{"compound": "triclinic Ge₅H₇C₅O₂(001) surface", "space_group": "#2", "system": "from the bulk band edges", "method": "ML-HSE06", "ionization energy [eV]": 5.4}
{"compound": "tetragonal GaZn₂CuSe₄(101) surface", "space_group": "#121", "system": "from the bulk band edges", "method": "ML-HSE06", "ionization energy [eV]": 5.8}
{"compound": "cubic SnLaNa(211) surface", "space_group": "#216", "system": "from the bulk band edges", "method": "ML-HSE06", "ionization energy [eV]": 3.3}
{"compound": "RhGaO3", "space_group": "P212121", "system": "(011) surface, from the bulk band edges", "method": "ML-HSE06", "ionization energy [eV]": 6.8}
{"compound": "chalcopyrite silver indium telluride(110) surface", "system": "from the bulk band edges", "method": "ML-r2SCAN+rVV10", "ionization energy [eV]": 5.2}
{"compound": "Sc2IrO6", "space_group": "I222", "system": "(010) surface, from the bulk band edges", "method": "ML-HSE06", "ionization energy [eV]": 7.5}
{"compound": "triclinic CrScF₅(011̄) surface", "space_group": "#2", "system": "from the bulk band edges", "method": "ML-r2SCAN+U", "ionization energy [eV]": 5.7}
{"compound": "Mg4Te3O", "space_group": "Pmn21", "system": "(010) surface, from the bulk band edges", "method": "ML-HSE06", "ionization energy [eV]": 6.1}
{"compound": "rhombohedral As₂Se₂S(011̄8) surface", "space_group": "#166", "system": "from the bulk band edges", "method": "ML-r2SCAN+rVV10", "ionization energy [eV]": 5.2}
{"compound": "monoclinic TiZn₂Si₂OsO₉(110) surface", "space_group": "#15", "system": "from the bulk band edges", "method": "ML-r2SCAN+U", "ionization energy [eV]": 5.3}
{"compound": "CuZr2N3", "space_group": "R-3m", "system": "(10-17) surface, from the bulk band edges", "method": "ML-HSE06", "ionization energy [eV]": 4.9}
{"compound": "CuWO3F2", "space_group": "P21/m", "system": "(10-1) surface, from the bulk band edges", "method": "ML-HSE06", "ionization energy [eV]": 9.3}
{"compound": "triclinic Y₂CoS₂O₁₄Te₂(010) surface", "space_group": "#2", "system": "from the bulk band edges", "method": "ML-HSE06", "ionization energy [eV]": 7.4}
{"compound": "orthorhombic CsF₂(100) surface", "space_group": "#61", "system": "from the bulk band edges", "method": "ML-r2SCAN", "ionization energy [eV]": 6.8}
{"compound": "monoclinic Zn₂As₂O₇ (zinc pyroarsenate)", "space_group": "#12", "system": "(110) slab, from the bulk band edges", "method": "ML-r2SCAN", "ionization energy [eV]": 7.9}
{"compound": "C16H13NO5S2Se", "space_group": "P21", "system": "(001) surface, from the bulk band edges", "method": "ML-r2SCAN", "ionization energy [eV]": 5.7}